# A fitted model's guesses for materials that may not exist (not simulated directly)

With ML-r2SCAN, we obtain for the Ni-Ru-Pb compound Ni3RuPb (P63/mmc) a bulk modulus B of 154 GPa.